| Compound | Symmetry | Theory | Young's modulus (Y) [GPa] |
|---|---|---|---|
| Ni7Cu3 | C2/m | ML-r²SCAN | 229 |